Estimated by a model fitted to DFT

ML-predicted r2SCAN+rVV10 run on Im-3m Cr(110)/C2/c Ta6S(100) finished: work of separation = 3.5 J/m²
ML-predicted r2SCAN+rVV10 run on corundum-structured Ga2O3(0001) covered by Rh(111) (remark: this method failed a lab check: a work of adhesion's change between two substrates) finished: work of separation = 1.5 J/m²
ML-predicted r2SCAN+rVV10 run on C2/c LuNbO4(110)/I4/mmm Na2HgO2(001) finished: work of separation = 0.9 J/m²
ML-predicted r2SCAN+rVV10 run on P4/mmm CuAu(001) on P42/mnm CoF2(101) (remark: this method failed a lab check: work of separation) finished: work of separation = 1.2 J/m²
ML-predicted r2SCAN+rVV10 run on Im-3m Cs(100)/P3_121 IrGe4(10-11) finished: work of separation = 1.3 J/m²
ML-predicted r2SCAN+rVV10 run on Fm-3m Au(100)/F-43m SiGe(110) (remark: this method failed a lab check: work of separation) finished: work of separation = 2.3 J/m²
ML-predicted r2SCAN+rVV10 run on ZnGa2O4(001) covered by V(110) (remark: this method failed a lab check: a work of adhesion's change between two substrates) finished: work of separation = 2.5 J/m²
ML-predicted r2SCAN+rVV10 run on P6_3/mmc Ti2GaN(0001)/P-31m Ta2N(0001) finished: work of separation = 6.4 J/m²
ML-predicted r2SCAN+rVV10 run on Fm-3m Cu(100) on P21/c Ag2SiS3(001) (remark: this method failed a lab check: work of separation) finished: work of separation = 1.3 J/m²
ML-predicted r2SCAN+rVV10 run on B-ended MgB2(0001) covered by Rh(111) (remark: this method has passed no lab check, and failed one on pairs that react) finished: work of separation = 5.4 J/m²
ML-predicted r2SCAN+rVV10 run on Pbcn FeAl3Si2(001)/F-43m VFeSb(100) (remark: this method failed a lab check: work of separation) finished: work of separation = 3.4 J/m²
ML-predicted r2SCAN+rVV10 run on Pmn21 Ag3AsS4(010) on P41212 TeO2(110) finished: work of separation = 0.4 J/m²
ML-predicted r2SCAN+rVV10 run on P6_3/mmc Sr(0001)/P4/mmm FePt(001) finished: work of separation = 2.5 J/m²
ML-predicted r2SCAN+rVV10 run on Pnma SnS(100) on Cmcm CaSO4(100) finished: work of separation = 0.3 J/m²
ML-predicted r2SCAN+rVV10 run on P-62m Pd2Si(0001)/Im-3m Nb(100) finished: work of separation = 4.3 J/m²
ML-predicted r2SCAN+rVV10 run on Fm-3m Cu(110)/F-43m ZnS(110) (remark: this method failed a lab check: work of separation) finished: work of separation = 1.3 J/m²